# A fitted model's guesses (not calculations)

| Crystal | Functional | Remark | Electron barrier [eV] |
|---|---|---|---|
| Ni3B/Ge(001) Schottky junction | ML-r²SCAN with HSE06 band edges | this method failed a lab check | 0.58 |